Mg3In2Hg3S9 [Pmn21], interstitial S, in the growth that favours it most
functional: ML-r2SCAN with HSE06 band edges
remark: further charges may be stable
defect formation energy at the valence band maximum (q = +2): -0.02 eV

L21 LaCu2In
functional: ML-DFT (r2SCAN)
K/G: 3.05

B3 AlSb(111)B/cubic GaAs(110) interface
functional: ML-r2SCAN+rVV10 with HSE06 band edges
conduction band offset ΔEc (positive if lower in GaAs): 0.31 eV

K6Rb9In5Se10O5 [Pnma]
functional: ML-r2SCAN+rVV10 shifted to the HSE06 gap
static electronic birefringence: 0.045